# Surrogate-model predictions for real and hypothetical materials (not calculations)

Calculations on the interface of GaAsSb (37.5% Sb) with HgMgS (37.5% Hg), (001) orientation, at the in-plane lattice constant of In0.375Al0.625As with ML-HSE06+SOC (remark: this method failed a lab check) yield a conduction band offset ΔEc (positive if lower in GaAs0.625Sb0.375) of -0.3 eV.
With ML-HSE06+SOC, we obtain for InAs/In0.5625Al0.3125Ga0.125As0.75Sb0.25 on GaSb(001) (remark: this method failed a lab check) a conduction band offset ΔEc (positive if lower in InAs) of 0.5 eV.
With ML-HSE06+SOC, we obtain for In0.3125Ga0.6875As0.375Sb0.625/InAs0.6875P0.3125 on Ge(110) (remark: this method failed a lab check) a conduction band offset ΔEc (positive if lower in In0.3125Ga0.6875As0.375Sb0.625) of -0.2 eV.
Calculations on Si0.90625Ge0.09375/P on Ge(110) with ML-HSE06+SOC (remark: this method failed a lab check) yield a conduction band offset ΔEc (positive if lower in Si0.90625Ge0.09375) of 0.0 eV.
Calculations on InAs/In0.875Al0.125As0.5625Sb0.4375 on InP(001) with ML-HSE06+SOC (remark: this method failed a lab check) yield a conduction band offset ΔEc (positive if lower in InAs) of 0.4 eV.
With ML-HSE06+SOC, we obtain for the interface of Sn with Zn0.6875Cd0.3125S0.8125Se0.1875, (110) orientation, at the in-plane lattice constant of Ge (remark: this method failed a lab check) a conduction band offset ΔEc (positive if lower in Sn) of 0.0 eV.
With ML-HSE06+SOC, we obtain for the interface of In0.25Ga0.75As0.625P0.375 with ZnMgSe (68.75% Zn), (110) orientation, at the in-plane lattice constant of GaAs (remark: this method failed a lab check) a conduction band offset ΔEc (positive if lower in In0.25Ga0.75As0.625P0.375) of 0.2 eV.
With ML-HSE06+SOC, we obtain for the interface of InGaAs (37.5% In) with MgSSe (31.25% Se), (001) orientation, at the in-plane lattice constant of AlAs (remark: this method failed a lab check) a conduction band offset ΔEc (positive if lower in In0.375Ga0.625As) of 0.9 eV.
With ML-HSE06+SOC, we obtain for InAs/In0.5Ga0.5As on GaSb(001) (remark: this method failed a lab check) a conduction band offset ΔEc (positive if lower in InAs) of 0.1 eV.
With ML-HSE06+SOC, we obtain for the interface of GaSb with In0.3125Al0.6875As0.75P0.25, (001) orientation, at the in-plane lattice constant of InP (remark: this method failed a lab check) a conduction band offset ΔEc (positive if lower in GaSb) of -0.1 eV.
With ML-HSE06+SOC, we obtain for the interface of ZnMgSe (68.75% Zn) with Mg0.8125Cd0.1875Se0.5625Te0.4375, (001) orientation, at the in-plane lattice constant of Zn0.75Cd0.25Se (remark: this method failed a lab check) a conduction band offset ΔEc (positive if lower in Zn0.6875Mg0.3125Se) of 0.2 eV.
Calculations on Al0.3125Ga0.6875As0.875P0.125/In0.0625Al0.4375Ga0.5As on GaAs(001) with ML-HSE06+SOC (remark: this method failed a lab check) yield a conduction band offset ΔEc (positive if lower in Al0.3125Ga0.6875As0.875P0.125) of 0.0 eV.
With ML-HSE06+SOC, we obtain for the interface of In0.3125Ga0.6875P0.875Sb0.125 with AlGaAs (43.75% Al), (001) orientation, at the in-plane lattice constant of GaAs (remark: this method failed a lab check) a conduction band offset ΔEc (positive if lower in In0.3125Ga0.6875P0.875Sb0.125) of 0.2 eV.
Calculations on Zn0.3125Cd0.6875Se/In0.1875Al0.75Ga0.0625As0.8125Sb0.1875 on In0.8125Ga0.1875P(110) with ML-HSE06+SOC (remark: this method failed a lab check) yield a conduction band offset ΔEc (positive if lower in Zn0.3125Cd0.6875Se) of 0.9 eV.
Calculations on the interface of GeSn (12.5% Sn) with SiGe (15.625% Ge), (110) orientation, at the in-plane lattice constant of GaAs with ML-HSE06+SOC (remark: this method failed a lab check) yield a conduction band offset ΔEc (positive if lower in Ge0.875Sn0.125) of -0.2 eV.
Calculations on InP/In0.875Ga0.125As on GaSb(110) with ML-HSE06+SOC (remark: this method failed a lab check) yield a conduction band offset ΔEc (positive if lower in InP) of -0.3 eV.
Calculations on In0.125Al0.875As0.375P0.625/GaAs0.125P0.875 on GaAs(001) with ML-HSE06+SOC (remark: this method failed a lab check) yield a conduction band offset ΔEc (positive if lower in In0.125Al0.875As0.375P0.625) of 0.1 eV.
Calculations on AlAs0.9375P0.0625/In0.25Al0.75As on Ge(001) with ML-HSE06+SOC (remark: this method failed a lab check) yield a conduction band offset ΔEc (positive if lower in AlAs0.9375P0.0625) of 0.1 eV.
Calculations on AlAs0.5625Sb0.4375/Hg0.5Mg0.5Se on Zn0.125Cd0.875Se(001) with ML-HSE06+SOC (remark: this method failed a lab check) yield a conduction band offset ΔEc (positive if lower in AlAs0.5625Sb0.4375) of -1.0 eV.
With ML-HSE06+SOC, we obtain for the interface of HgZnS (68.75% Hg) with AlAsP (87.5% P), (001) orientation, at the in-plane lattice constant of GaAs (remark: this method failed a lab check) a conduction band offset ΔEc (positive if lower in Hg0.6875Zn0.3125S) of 0.9 eV.
With ML-HSE06+SOC, we obtain for the interface of AlAsP (18.75% P) with InGaAs (12.5% In), (001) orientation, at the in-plane lattice constant of GaAs (remark: this method failed a lab check) a conduction band offset ΔEc (positive if lower in AlAs0.8125P0.1875) of -0.2 eV.
With ML-HSE06+SOC, we obtain for the interface of Al0.625Ga0.375As0.8125P0.1875 with AlGaAs (18.75% Al), (001) orientation, at the in-plane lattice constant of GaAs (remark: this method failed a lab check) a conduction band offset ΔEc (positive if lower in Al0.625Ga0.375As0.8125P0.1875) of -0.1 eV.
With ML-HSE06+SOC, we obtain for the interface of In0.3125Al0.1875Ga0.5P with Ge, (001) orientation, at the in-plane lattice constant of GaAs (remark: this method failed a lab check) a conduction band offset ΔEc (positive if lower in In0.3125Al0.1875Ga0.5P) of -0.2 eV.
With ML-HSE06+SOC, we obtain for the interface of ZnSe with GaAsSb (6.25% Sb), (001) orientation, at the in-plane lattice constant of GaAs (remark: this method failed a lab check) a conduction band offset ΔEc (positive if lower in ZnSe) of -0.1 eV.